ML estimates for real and hypothetical materials (not first-principles results):

| Formula | Theory | Remark | Result |
|---|---|---|---|
| amorphous Si0.75Sc0.19Ta0.06O1.739N0.131 | ML-HSE | a learned potential made the glass | estimated gap with tail states 4.83 eV |
| amorphous Si56Sc44 oxynitride with 40% N | ML-r²SCAN | a learned potential made the glass | estimated gap with tail states 3.08 eV |
| Si0.58Ta0.23Al0.19O1.82N0.14 glass | ML-r²SCAN | a learned potential made the glass | estimated gap with tail states 3.20 eV |
| Ge32Te24Se24Si11As9 glass | ML-HSE | a learned potential made the glass | estimated gap without tail states 1.61 eV |
| amorphous Y45Sb33Sr22 oxynitride with 27% N | ML-r²SCAN | a learned potential made the glass | estimated gap with tail states 2.56 eV |
| amorphous As33S67 | ML-r2SCAN+D3 | a learned potential made the glass | estimated gap without tail states 2.14 eV |
| SrO-Al2O3-SiO2-Y2O3 glass (molar ratio 50:16.1:31:3) | ML-HSE | a learned potential made the glass | estimated gap with tail states 5.11 eV |
| Al2O3-SiO2-Y2O3-SrO glass (molar ratio 39.8:33.1:10.5:16.5) | ML-HSE | a learned potential made the glass | estimated gap with tail states 5.39 eV |